Machine-learning estimates, not calculations

Compound, Symmetry, Case, Method, Binding energy (positive if they attract) (between neutral defects) [eV]
monoclinic HfO2, P21/c, (F_i–Se_O) defect complex, ML-estimated HSE06, 1.42